ML-DFT (r2SCAN) gives Sc4MgAgCu2 in R-3m a DOS at E_F of 0.79 per eV per atom. ML-DFT (r2SCAN) gives La6Al5In in Cmmm a DOS at E_F of 0.342 per eV per atom. ML-DFT (r2SCAN) predicts that La2Hf3Ge4 in P21/c has a DOS at E_F of 0.663 per eV per atom. ML-DFT (r2SCAN) gives Ho2Co3La9 in Cmcm a DOS at E_F of 1.14 per eV per atom. ML-DFT (r2SCAN) gives CrMn2C in P21/m a DOS at E_F of 0.379 per eV per atom. ML-DFT (r2SCAN) gives CaTa2Ru3 in P4/mmm a DOS at E_F of 0.244 per eV per atom. ML-r²SCAN+rVV10 predicts that Y6BiTe2As2Se in P-42m has a DOS at E_F of 0.348 per eV per atom. ML-DFT (r2SCAN) predicts that YSc2MgRh4 in P-31m has a DOS at E_F of 0.320 per eV per atom.